Estimates, from a fitted model

Columns: ML-estimated volume per atom [Å³]; ML-estimated Debye characteristic temperature [K]; ML-estimated thermal conductivity [W/(m K)]; ML-estimated formation enthalpy [eV per atom]; ML-estimated melting temperature T_m [K]
AlAgBr4O12, 15.1, 251, 1.31, -0.36, 559
MnDy3, 27, 185, 1.55, -0.06, 1250
Eu2SrBi2S4I4, 32, 163, 0.60, -1.4, 1151
monoclinic CoH8C2Mo2N2O4 (P21/c), 10.0, 359, 2.57, -0.74, 741
cubic Na3GaI6 (Fm-3m), 38, 121, 0.468, -1.1, 594
Na2BaSe2O8, 14.6, 320, 1.55, -1.8, 1072
BaNaTe3N, 30, 164, 0.78, -0.69, 874
Fe0.09Al0.91Cl3, 24, 216, 1.65, -1.8, 489